Calculated results with some random noise added

bixbyite diindium trioxide, F at an interstitial site next to a C dopant on an O site (F_i–C_O); approximate HSE06 (remark: C_O–F_i(+3) can rearrange into a lower defect; C_O–F_i(+3) may not be converged; C_O–F_i(+2) can rearrange into a lower defect); (3+/2+) charge transition level above the VBM 2.37 eV
alpha-quartz silicon(IV) oxide (No. 154), Ge dopant on a Si site next to an Al dopant on a Si site (GeSi–AlSi); approximate HSE06; pairing energy (positive means attraction) for Fermi level in the middle of the gap 0.28 eV
rhombohedral lanthanum aluminium oxide (No. 167), F dopant on an O site next to a Ca dopant on a La site (FO–CaLa); approximate HSE06; pairing energy (positive means attraction) for neutral defects 5.15 eV
indium monophosphide, vacancy on the In sublattice next to a C dopant on a P site (VIn–CP); approximate HSE06 (remark: C_P–v_In(+3) can rearrange into a lower defect; C_P–v_In(+1) can rearrange into a lower defect; C_P–v_In can rearrange into a lower defect); (3+/+) charge transition level below the CBM 0.98 eV
gallium mononitride, Mn dopant on a Ga site next to an As dopant on a N site (MnGa–AsN); approximate HSE06; acceptor ionization energy (0/−) 2.28 eV
alpha-Al2O3 (R-3c), Ti on Al's site next to Y on Al's site; approximate HSE06; pairing energy (positive means attraction) for Ti_Al^{+} + Y_Al^{0} ⇌ (Ti_Al-Y_Al)^{+} 0.56 eV
C54 titanium disilicide (No. 70), V_Ti-mediated Cr_Ti diffusion; approximate r²SCAN; migration barrier E_m in the [0 1 1] direction 3.87 eV
wurtzite AlN (P63mc), C on N's site next to Y on Al's site; approximate HSE06; pairing energy (positive means attraction) for C_N^{0} + Y_Al^{0} ⇌ (C_N-Y_Al)^{0} 0.51 eV
monoclinic hafnium(IV) oxide, Sr dopant on a Hf site next to a Sn dopant on a Hf site (SrHf–SnHf); approximate HSE06 (remark: some electrons of Sn_Hf–Sr_Hf(-4) may be the host's own); pairing energy (positive means attraction) for Sn_Hf^{2-} + Sr_Hf^{2-} ⇌ (Sn_Hf-Sr_Hf)^{4-} -0.33 eV
diamond-cubic Ge (Fd-3m), N on Ge's site next to N on Ge's site; approximate HSE06; pairing energy (positive means attraction) for neutral defects 2.36 eV
elemental silicon, Co at an interstitial site next to substitutional Ge (Co_i–Ge_Si); approximate HSE06; pairing energy (positive means attraction) for neutral defects -0.08 eV
baddeleyite (zirconium(IV) oxide), C dopant on an O site next to a C dopant on an O site (CO–CO); approximate HSE06 (remark: a level of C_O–C_O may be missing); (2−/4−) charge transition level below the CBM 0.95 eV
BeO (P63mc), Ta migration by the interstitial mechanism, wurtzite, charge +5; approximate r²SCAN (remark: r2SCAN's barrier changed by +0.32 eV from the smaller supercell to the larger, so it may not be converged in the cell's size; In r2SCAN another form that isn't compact lies up to 0.2 eV below the one that the barrier counts from); ΔE_m for migration in the (0 0 1) plane 2.04 eV
zincblende Si0.5Ge0.5 (No. 216), Sn dopant on a Ge site next to a P dopant on a Ge site (SnGe–PGe), ordered alloy structure; approximate HSE06 (remark: P_Ge–Sn_Ge(+1) can rearrange into a lower defect; Sn_Ge(0) can rearrange into a lower defect); pairing energy (positive means attraction) for Fermi level at the valence band maximum 0.04 eV
rutile tin(IV) oxide (No. 136), vacancy on the O sublattice next to a Zn dopant on a Sn site (VO–ZnSn); approximate HSE06; pairing energy (positive means attraction) for Zn_Sn^{0} + V_O^{2+} ⇌ (Zn_Sn-V_O)^{2+} 0.91 eV
beta-Ga2O3 (C2/m), Cl on O's site next to S on O's site; approximate HSE06; pairing energy (positive means attraction) for Cl_O^{+} + S_O^{0} ⇌ (Cl_O-S_O)^{+} -0.25 eV